AgPdRhF6 in P42nm, tetragonal | ML-r2SCAN+U, with HSE06's ε∞ | ε(0) 6.5
glassy Si0.45B0.37Zr0.18O0.89N0.62 | ML-r2SCAN+rVV10 (remark: a learned potential made the glass) | density ρ 3.0 g/cc
Ca4IrO6 in R-3c, O migration by the vacancy mechanism, path: the easiest | ML-r2SCAN on a learned potential's paths | diffusion barrier 1.2 eV
Al2ZnFe in R-3, rhombohedral | ML-r2SCAN meta-GGA | ρ(300 K) 66 μΩ cm
Rb3Fe2Se4 in Pnma, N on Se's site, in the growth that favours it most | ML-r2SCAN with HSE06 band edges (remark: further charges may be stable) | midgap formation energy 2.4 eV
amorphous Sb16Ge15As57Ga12 | an ML model of a learned potential | density ρ 5.1 g/cc
Mo3S4 on a Ge (110) substrate | ML-r2SCAN with HSE06 band edges (remark: this method failed a lab check) | electron injection barrier 0.5 eV
bilayer InTaS4 | ML-r2SCAN+rVV10 (remark: this method failed a lab check) | reversible work of separation per unit interface area 0.28 J m-2
TiAl3 on F-terminated diamond(001) | ML-r2SCAN with HSE06 band edges (remark: this method failed a lab check) | electron injection barrier 1.0 eV
Sc5Pb3 on O-terminated diamond(110) | ML-r2SCAN meta-GGA | interfacial energy per unit area (γ_int) -4.4 J m-2
CuV2TeO8 in P21/c, monoclinic, H in an interstitial position | ML-r2SCAN with HSE06 band edges (remark: further charges may be stable) | (0/+1) CTL above the VBM 1.7 eV
glassy (SiO2)0.679(Al2O3)0.117(La2O3)0.117(ZrO2)0.086 | ML-r2SCAN+rVV10 (remark: a learned potential made the glass) | energy of formation -3.2 eV per atom
Ba2CoCr6O12 in R-3, rhombohedral, neutral Cr monovacancy, μ_Cr at the Cr-rich limit | ML-r2SCAN+U | formation energy 5.6 eV
KLiBaGa2O2N2 in P2/m | ML-DFT-LDA | bulk modulus B_0 95 GPa
ScSn2 in P6222, hexagonal, tin–scandium anti-site defect pair, charge: 0 | ML-r2SCAN meta-GGA | ΔE for site exchange of a nearby atom pair 2.3 eV
ScGaIn2(1 3 1) slab in Cmcm, orthorhombic | ML-r2SCAN meta-GGA | workfunction 4.1 eV
CaLa2IrO6(0 1 0) slab in P21/c, monoclinic, from the bulk band edges | ML-r2SCAN+U | ionization energy 4.3 eV
Mg14ZnSn in Amm2, orthorhombic | ML-r2SCAN meta-GGA | bulk modulus B_0 42 GPa
MgGa11 in P6/mmm, hexagonal | ML-r2SCAN meta-GGA | Drude plasma energy ħΩ_p 8.6 eV
Rb8Ta17As4Se7S3 in C2/m, monoclinic | ML-r2SCAN meta-GGA | modulus of rigidity 24 GPa
bilayer of AlSe2 | ML-r2SCAN+rVV10 (remark: this method failed a lab check) | reversible work of separation per unit interface area 0.29 J m-2
Pd2Sb3Te in P-3m1, trigonal, neutral Te monovacancy, μ_Te at the Te-rich limit | ML-r2SCAN+rVV10 | formation energy 1.5 eV
Ga0.3125Al0.6875As0.5P0.5/Hg0.4375Zn0.5Mg0.0625S0.875Te0.125 heterojunction (substrate: GaAs(110)) | ML-HSE06+SOC (remark: this method failed a lab check) | conduction band offset (Hg0.4375Zn0.5Mg0.0625S0.875Te0.125 relative to Ga0.3125Al0.6875As0.5P0.5) -0.9 eV
amorphous SiO2/HfO2 with an oxide layer of 50% Ba and 50% Sc | ML-r2SCAN meta-GGA (remark: a learned potential made the glass; this method failed a lab check; the HfO2 is largely crystalline) | Vth change -0.87 V
CrHf7(CO3)16(1 0 0) slab in P-1, triclinic | ML-r2SCAN meta-GGA | ionization energy 6.0 eV
MgAg (111)/VIr3 (110), coincidence cell 4 | ML-r2SCAN+rVV10 (remark: this method failed a lab check) | work of separation (WoS) 3.5 J m-2
Pt3Si on a GaP (100) substrate | ML-r2SCAN meta-GGA | interfacial energy per unit area (γ_int) 0.4 J m-2
CaGeSeO6 in P-6c2, hexagonal, temperature: 300 | ML-r2SCAN meta-GGA | lattice contribution to the thermal conductivity at 300 K (directional average, single isotope per element, r2SCAN + BTE) 16 W/m-K
SrSmCu8Ni4Os2 in P1, triclinic | ML-r2SCAN, from the Fermi surface | mean plasma energy ħω_p 2.6 eV
Na2PuBr6 in Pnnm, orthorhombic | ML-r2SCAN+U+rVV10 | hole effective mass 5 m_e
Sc3MgC in Pm-3m, cubic | ML-r2SCAN, quasi-harmonic to first order | α_V/3 at 300 K (r2SCAN) 8 10⁻⁶/K
BaNbO3 (111)/HfS3 (001) | ML-r2SCAN+rVV10 with HSE06 band edges (remark: this method failed a lab check) | electron injection barrier 0.1 eV